Output of a DFT surrogate for real and hypothetical materials (not first-principles results).

CoGa–Ge(111) interface; ML-r2SCAN with HSE06 band edges (remark: this method failed a lab check); electron barrier: 0.59 eV
PdGe–AlGaN₂(0001) interface; ML-r2SCAN with HSE06 band edges (remark: this method failed a lab check); electron barrier: 1.96 eV